# Values estimated by a neural network for possibly hypothetical materials (not calculations)

BaLa₇Hf₉Sc₆ (#225) by ML-r2SCAN meta-GGA -> reflectance at 550 nm 59.7 %
Ni₃Pt₂Sn₂ (#166) by ML-r2SCAN meta-GGA -> reflectance at 550 nm 49.6 %